A fitted model's guesses for possibly hypothetical materials (not calculations)

[ML-PBEsol+U] NbLa2TaO6 in P2_1/c: electronic polarizability volume = 23.2 Å³ per formula unit
[ML-r2SCAN and HSE06] AgAuCl6 in P-1: electronic polarizability volume = 25.4 Å³ per formula unit
[ML-DFT (r2SCAN)] Ac3TaO7 in P-1: electronic polarizability volume = 22.9 Å³ per formula unit
[ML-DFT (r2SCAN)] AgCu2F6 in P2_1/c: electronic polarizability volume = 11.4 Å³ per formula unit
[ML-hybrid DFT (HSE06)] SnMgFeSe3 in Cm: electronic polarizability volume = 25.9 Å³ per formula unit
[ML-hybrid DFT (HSE06)] CdMnCr4O8 in C2: electronic polarizability volume = 20.8 Å³ per formula unit
[ML-hybrid DFT (HSE06)] Sr2InIrO6 in C2/m: electronic polarizability volume = 18.5 Å³ per formula unit
[ML-r2SCAN+U and HSE06] Ni2LaWO6 in I4/mmm: electronic polarizability volume = 16.2 Å³ per formula unit